AgVNpSm6O15 (space group Cm) by ML-r2SCANh (remark: without LO-TO splitting) -> highest phonon wavenumber at q = 0 (without LO–TO splitting) 790 cm^-1
PaMnCd2O6 (space group P-1) by ML-r2SCANh (remark: without LO-TO splitting) -> highest phonon wavenumber at q = 0 (without LO–TO splitting) 719 cm^-1
Rb3Al2Sb5W3O26 (space group R3) by ML-r2SCAN (remark: without LO-TO splitting) -> highest phonon wavenumber at q = 0 (without LO–TO splitting) 937 cm^-1
VLaOSe2 (space group C2/m) by ML-r2SCAN (remark: without LO-TO splitting) -> highest phonon wavenumber at q = 0 (without LO–TO splitting) 484 cm^-1
PuMnTe3 (space group Cmcm) by ML-r2SCAN+rVV10 (remark: without LO-TO splitting) -> highest phonon wavenumber at q = 0 (without LO–TO splitting) 183 cm^-1
SnNa (space group P63/mmc) by ML-r2SCAN (remark: without LO-TO splitting) -> highest phonon wavenumber at q = 0 (without LO–TO splitting) 181 cm^-1
V3Se12Br2Cl (space group P1) by ML-r2SCAN (remark: without LO-TO splitting) -> highest phonon wavenumber at q = 0 (without LO–TO splitting) 350 cm^-1
Hf2OS3 (space group P-1) by ML-r2SCAN+rVV10 (remark: without LO-TO splitting) -> highest phonon wavenumber at q = 0 (without LO–TO splitting) 581 cm^-1
Mn5P2O14 (space group C2/m) by ML-r2SCAN+U (remark: without LO-TO splitting) -> highest phonon wavenumber at q = 0 (without LO–TO splitting) 1067 cm^-1
TlYCdSe3 (space group Cmcm) by ML-r2SCAN+rVV10 (remark: without LO-TO splitting) -> highest phonon wavenumber at q = 0 (without LO–TO splitting) 214 cm^-1
IrYNaO4 (space group P21/c) by ML-r2SCAN+U (remark: without LO-TO splitting) -> highest phonon wavenumber at q = 0 (without LO–TO splitting) 683 cm^-1
WTa2MnSr2O12 (space group P3) by ML-HSE06 (remark: without LO-TO splitting) -> highest phonon wavenumber at q = 0 (without LO–TO splitting) 853 cm^-1
CuKTl2F6 (space group P312) by ML-r2SCAN (remark: without LO-TO splitting) -> highest phonon wavenumber at q = 0 (without LO–TO splitting) 464 cm^-1
InMn2La2BaSe6 (space group Cm) by ML-r2SCAN+rVV10 (remark: without LO-TO splitting) -> highest phonon wavenumber at q = 0 (without LO–TO splitting) 232 cm^-1
Na2Y2CuB3O9 (space group Ima2) by ML-r2SCAN (remark: without LO-TO splitting) -> highest phonon wavenumber at q = 0 (without LO–TO splitting) 1310 cm^-1
Ca2PO3N (space group Pnma) by ML-r2SCAN+rVV10 (remark: without LO-TO splitting) -> highest phonon wavenumber at q = 0 (without LO–TO splitting) 1136 cm^-1
GeMn3F8 (space group C222) by ML-r2SCAN+U (remark: without LO-TO splitting) -> highest phonon wavenumber at q = 0 (without LO–TO splitting) 492 cm^-1
Zr4Lu2O11 (space group C2/c) by ML-r2SCAN (remark: without LO-TO splitting) -> highest phonon wavenumber at q = 0 (without LO–TO splitting) 759 cm^-1
Tl16Rh7Sc6 (space group P1) by ML-r2SCAN (remark: without LO-TO splitting) -> highest phonon wavenumber at q = 0 (without LO–TO splitting) 222 cm^-1
ThSe2 (space group P63mc) by ML-r2SCAN+rVV10 (remark: without LO-TO splitting) -> highest phonon wavenumber at q = 0 (without LO–TO splitting) 185 cm^-1
NiGaV2Sc2 (space group P21/m) by ML-r2SCAN (remark: without LO-TO splitting) -> highest phonon wavenumber at q = 0 (without LO–TO splitting) 291 cm^-1
calcium peroxide (space group Pa-3) by ML-HSE06 (remark: without LO-TO splitting) -> highest phonon wavenumber at q = 0 (without LO–TO splitting) 890 cm^-1
Ta4CuNa3O12 (space group P-4m2) by ML-r2SCAN (remark: without LO-TO splitting) -> highest phonon wavenumber at q = 0 (without LO–TO splitting) 899 cm^-1
V3Al2C (space group P4132) by ML-r2SCAN (remark: without LO-TO splitting) -> highest phonon wavenumber at q = 0 (without LO–TO splitting) 694 cm^-1